{"formula": "amorphous Co98Bi2 oxide", "xc": "ML-r²SCAN", "remark": "a learned potential made the glass", "static dielectric constant": 14}